# ML estimates for real and hypothetical materials (not first-principles results)

[ML-r2SCAN] orthorhombic In5P3S3 (Pmm2): maximum e_33 over all directions = 0.30 C/m²
[ML-r2SCAN] orthorhombic InPtMg3 (Pmmn): ħω_p (intraband, unscreened) = 6.38 eV
[ML-r²SCAN+rVV10] tetragonal SnK2Br4 (P4122): estimated minimum direct band gap with spin-orbit coupling = 2.91 eV
[ML-r²SCAN+rVV10] monoclinic SrN2H6I2 (C2/m): m_e* (DOS) = 0.39 m₀